Estimates for ideal, clean interfaces

## VTc(111) grown on Cu₂ZnSiS₄(010)
estimated r2SCAN+rVV10 results
remark: this method failed a lab check: work of separation
ideal work of separation (W_sep): 2.24 J/m2

## Ni(111) on Nb2C(01−12) (anti-CdI2 structure)
estimated r2SCAN+rVV10 results
remark: this method has passed no lab check, and failed one on pairs that react
separation work: 3.77 J/m2